Estimated by a model fitted to DFT

hexagonal BN(0001)/Ca$_{2}$PI(0001) junction / surrogate r2SCAN+rVV10 / work of separation: 0.18 J m⁻²
PtIn$_{2}$(110)/Zr$_{3}$GeO$_{8}$(101) junction / surrogate r2SCAN+rVV10 (remark: this method failed a lab check: work of separation) / work of separation: 1.29 J m⁻²
LiPd(10$\bar{1}$0)/Ni$_{2}$B(110) junction / surrogate r2SCAN+rVV10 / work of separation: 3.22 J m⁻²
InGaSb$_{2}$(001) [zincblende (100)]/Te(10$\bar{1}$0) junction / surrogate r2SCAN+rVV10 / work of separation: 0.42 J m⁻²
I4/mmm TiAl3(001) on Fm-3m Ir(111) / surrogate r2SCAN+rVV10 / work of separation: 5.32 J m⁻²
Ti$_{3}$SiC$_{2}$(10$\bar{1}$2)/MgH$_{2}$(110) junction / surrogate r2SCAN+rVV10 (remark: this method failed a lab check: work of separation) / work of separation: 1.68 J m⁻²
C2/m Ga2O3(100) on Fm-3m ThO2(110) / surrogate r2SCAN+rVV10 / work of separation: 1.21 J m⁻²
Nb$_{3}$Sn(100)/MgSc$_{2}$S$_{4}$(100) junction / surrogate r2SCAN+rVV10 (remark: this method failed a lab check: work of separation) / work of separation: 2.26 J m⁻²